Approximate values from a learned model for possibly hypothetical materials (not simulated directly):

Formula, Space group, Case, Functional, Result
La2Y2ZnIn2Se10, P-1, -, ML-r²SCAN+rVV10 shifted to the HSE06 gap, optical birefringence at 589 nm 0.116
Ba3Al2P4, Pnnm, (110) surface, ML-r²SCAN+rVV10, scalar surface stress ½ Tr f (positive if tensile) 0.43 N/m
GGG (Gd3Ga5O12), -, -, ML-r²SCAN, optical index n 1.99
Sc-Ir-Pt-Ga compound Sc2IrPt3Ga4, P-4m2, -, ML-r²SCAN, small-sphere absorption in water over the 700–1350 nm range 5.98 μm²/μm³